At the ML-r2SCAN+rVV10 with HSE06 band edges level, Im-3m Nb(110) on I4/mmm Ba2PbO4(001) (remark: this method failed a lab check) shows an electron barrier height of -0.30 eV.
According to ML-r2SCAN+rVV10 with HSE06 band edges, the tetragonal Sr2Nb5O9(001)/cubic CaO(100) contact (remark: this method failed a lab check) has an electron barrier height of 2.14 eV.
According to ML-r2SCAN+rVV10 with HSE06 band edges, Pa-3 PdAs2(100) on P-3m1 CaMg2Bi2(0001) (remark: this method failed a lab check) has an electron barrier height of 0.97 eV.
At the ML-r2SCAN+rVV10 with HSE06 band edges level, the W(100) [Im-3m]/monoclinic V2O5(001) contact (remark: this method failed a lab check) shows an electron barrier height of 0.23 eV.